Approximate values from a learned model for real and hypothetical materials (not first-principles results).

According to ML-r2SCAN, Ni2La3As2N3 in I4/mmm has a free-carrier plasma frequency of 3.0 eV.
At the ML-r2SCAN with HSE06 band edges level, a lithium atom occupying a zinc lattice site (LiZn) in GaZn2AgO4 in I-42m (remark: further charges may be stable) shows a (0/−1) defect level above the top of the valence band of 0.9 eV.
At the ML-r2SCAN with hybrid band edges level, a film of amorphous Al0.9P0.1O1.5 on GaN (remark: a learned potential made the glass; this method failed a lab check) shows a band offset CBM(insulator) − CBM(semiconductor) of 3.0 eV.
At the ML-PBEsol level, InBaF5 in C2 shows a formation enthalpy of -3.1 eV atom⁻¹.
At the ML-r2SCAN level, B8Co7Fe85 metallic glass (remark: a learned potential made the glass) shows an E_form of 0.1 eV atom⁻¹.
At the ML-r2SCAN level, AlGaN2(0001) contacted by Nb3Ir shows a specific interface energy γi of 1.1 J/m².
According to ML-r2SCAN+rVV10, Ta(100)/1L-PbI2 has a rigid work of separation of 2.5 J/m².
According to ML-r2SCAN, Ru3Mo in P-6m2 has a direction-averaged coefficient of linear thermal expansion (CLTE) at 300 K of 7 ppm/K.
At the ML-r2SCAN+rVV10 with HSE06 band edges level, the selenium vacancy (VSe) in Ag4Mg2Ge2TeSe6S in Cm (remark: further charges may be stable) shows a (0/−1) defect level above the top of the valence band of 1.0 eV.
According to ML-r2SCAN, a (001)-oriented surface of SnV3 in P4/mmm has a surface energy γ of 1.6 J/m².
According to ML-r2SCAN+rVV10, In2Nb2C in P-3m1 has a shear modulus of 68 GPa.
At the ML-r2SCAN level, the (111) surface of Co2NiSe4 in Fd-3m shows a ΔE_CO* (r2SCAN) of -1.5 eV.
At the ML-r2SCAN with HSE06 band edges level, H-terminated diamond(110) contacted by BaSi (remark: this method failed a lab check) shows an n-SBH of 3.4 eV.
At the ML-r2SCAN level, Ba6Mo5O20(AsO4) in P-1 shows a predicted bandgap of 0.8 eV.
At the ML-G0W0 with spin-orbit coupling level, Nb2InSiBiTe7 in R3m shows a predicted bandgap of 0.7 eV.
At the ML-r2SCAN level, Hf2YKN4 in R-3m shows a compression modulus of 144 GPa.